# Approximate values from a learned model for known or invented materials (not first-principles results)

- crystalline ZrAlN2 gate electrode on amorphous ZrO2: ML-r2SCAN (remark: a learned potential made the glass; this method failed a lab check) metal gate effective work function 3.5 eV